Estimates for ideal, clean interfaces

formula, method, remark, result
interface between CuZn(110) and YTaO4(010), surrogate r2SCAN+rVV10, this method failed a lab check: a work of adhesion's change between two substrates, separation work 0.53 J/m^2
NaCl-type TbAs(100)/tetragonal Ta2Ni(101) junction, surrogate r2SCAN+rVV10, -, ideal work of separation (W_sep) 2.77 J/m^2
tetragonal Hf2Si(101)/orthorhombic La4O4Se3(100) junction, surrogate r2SCAN+rVV10, this method failed a lab check: work of separation, ideal work of separation (W_sep) 1.84 J/m^2
hexagonal Mg(10-11)/cubic SrMg(110) junction, surrogate r2SCAN+rVV10, -, ideal work of separation (W_sep) 1.24 J/m^2
cubic ScB12(100)/fcc Cu(110) junction, surrogate r2SCAN+rVV10, -, ideal work of separation (W_sep) 3.26 J/m^2
P-421m BaSe3(100) on R-3m RbLaSe2(11-20), surrogate r2SCAN+rVV10, -, ideal work of separation (W_sep) 0.48 J/m^2
Im-3m Li(110) on I4/mcm V5Si3(101), surrogate r2SCAN+rVV10, -, ideal work of separation (W_sep) 2.06 J/m^2
Fm-3m TiN(100) on R-3m Bi2GeTe4(0001), surrogate r2SCAN+rVV10, this method failed a lab check: work of separation, ideal work of separation (W_sep) 0.6 J/m^2
interface between Sb(0001) and MoSi2(101), surrogate r2SCAN+rVV10, "this method has passed no lab check, and failed one on pairs that react", separation work 1.2 J/m^2
I41md NbP(001) on Pbam Pb3O4(100), surrogate r2SCAN+rVV10, this method failed a lab check: work of separation, ideal work of separation (W_sep) 3.37 J/m^2
P63/mmc Os(10-10) on F-43m ZnSe(100), surrogate r2SCAN+rVV10, this method failed a lab check: work of separation, ideal work of separation (W_sep) 2.11 J/m^2
tetragonal InBi(001)/β-Mn-type Mo3Al2C(100) junction, surrogate r2SCAN+rVV10, -, ideal work of separation (W_sep) 1.85 J/m^2